Properties predicted by machine learning (not simulated directly).

[ML-r²SCAN] ZrPO₄ [#8], (101̄) facet: ionization potential = 6.7 eV
[ML-r²SCAN] C11H16O8 [P21], (100) surface: ionization potential = 6.0 eV